ZrO2 covered by crystalline Cd3Mo was studied in ML-r2SCAN (remark: a learned potential made the glass; this method failed a lab check), where its effective work function equals 3.9 eV.

Within ML-r2SCAN, ZrO2 covered by crystalline VOsN2 (remark: a learned potential made the glass; this method failed a lab check) is found to have an effective work function of 4.0 eV.

Within ML-r2SCAN, ZrO2 covered by CrZr (remark: a learned potential made the glass; this method failed a lab check) is found to have an effective work function of 3.7 eV.

SiO2 covered by TiSi was studied in ML-r2SCAN (remark: a learned potential made the glass; this method failed a lab check), where its effective work function equals 4.0 eV.